Task: estimate the ML-r2SCAN+rVV10 result for Cu2ZnGeSe4 (101) on TaRu (111) (remark: this method failed a lab check).
Answer: ideal work of separation 3.01 J/m²

Q: What does ML-r2SCAN+rVV10 give for graphite/1L WSi2N4?
A: The unrelaxed interfacial cleavage energy is 0.35 J/m².

Task: estimate the ML-r2SCAN+rVV10 with HSE06 band edges result for TaC (100)/1L GaTe (remark: this method failed a lab check).
Answer: Schottky barrier Φn 0.29 eV

Task: estimate the ML-HSE06 hybrid DFT result for a (001)-oriented surface of Sb2ScN3 [Cmc2_1] (from the bulk band edges).
Answer: ionisation energy 4.92 eV

Task: estimate the ML-r2SCAN meta-GGA result for CaZn3In [Cmme].
Answer: ΔHf -0.27 eV/atom

Q: What does ML-HSE06 hybrid DFT give for the (100) surface of CaZrO3 [P4mm] (from the bulk band edges)?
A: The ionisation energy is 5.96 eV.

Q: What does ML-r2SCAN+rVV10 give for a neutral indium-site vacancy in In2SiSe [I-42d] (In-rich growth conditions)?
A: The E_f is 2.42 eV.

Task: estimate the ML-r2SCAN meta-GGA result for a (041)-oriented surface of EuAuHg2 [Cmcm].
Answer: WF 3.59 eV

Q: What does ML-r2SCAN+rVV10 give for C17H16N2S [P-1]?
A: The hole effective mass is 8.9 m₀.

Q: What does ML-HSE06+SOC give for the In0.0625Al0.5625Ga0.375As/MgS heterojunction on a (001) GaAs substrate (remark: this method failed a lab check)?
A: The CBO (MgS relative to In0.0625Al0.5625Ga0.375As) is 0.06 eV.

Task: estimate the ML-HSE06+SOC result for In0.375Ga0.625As0.0625Sb0.9375/In0.875Ga0.125As on InAs(001) (remark: this method failed a lab check).
Answer: VBO (In0.375Ga0.625As0.0625Sb0.9375 relative to In0.875Ga0.125As) 0.67 eV

Task: estimate the ML-r2SCAN+rVV10 result for monolayer ZrSe2 on Hf(0001).
Answer: unrelaxed interfacial cleavage energy 2.40 J/m²

Task: estimate the ML-HSE06 hybrid DFT result for pyrochlore terbium titanate (remark: 4f levels left out).
Answer: predicted bandgap 4.50 eV

Task: estimate the ML-PBEsol+SOC result for TiSi [Pnma].
Answer: ρ(300 K) 21.5 μΩ·cm

Task: estimate the ML-r2SCAN meta-GGA result for a (101)-oriented surface of BaCaGe [Pnma] (from the bulk band edges).
Answer: ionisation energy 2.46 eV

Q: What does ML-HSE06 hybrid DFT give for Ir2W3S4O6 [Pnma]?
A: The high-frequency relative permittivity is 7.88.

Q: What does ML-r2SCAN meta-GGA give for BeB31ON31 [R3m]?
A: The modulus of rigidity (G) is 249 GPa.

Task: estimate the ML-r2SCAN meta-GGA result for a film of crystalline Zr3Bi on a-HfO2, interfacial oxygen 4.5 nm⁻² (remark: a learned potential made the glass; this method failed a lab check).
Answer: effective work function of the metal on the dielectric 3.57 eV

Task: estimate the ML-r2SCAN meta-GGA result for Ba7Sc7F34 [C2/m] (remark: without LO-TO splitting).
Answer: highest optical phonon frequency at Γ 532 1/cm

Task: estimate the ML-RPBE result for a (001)-oriented surface of FeSe3O3S [P-1].
Answer: RPBE ΔE_ads(*H) 0.39 eV

Task: estimate the ML-r2SCAN meta-GGA result for C8H6O6Pb [P-1].
Answer: modulus of rigidity (G) 11.9 GPa

Q: What does ML-r2SCAN meta-GGA give for Zr9NbSn3P8 [P-1]?
A: The ΔHf is -1.15 eV/atom.

Task: estimate the ML-r2SCAN meta-GGA result for Na2HfMoO6 [R-3].
Answer: ΔHf -2.62 eV/atom

Task: estimate the ML-r2SCAN meta-GGA result for Au and La on each other's sites in La18Sc12Rh15Au5 [P-62m] (charge: 0).
Answer: total energy change on exchanging the positions of two nearby atoms 1.38 eV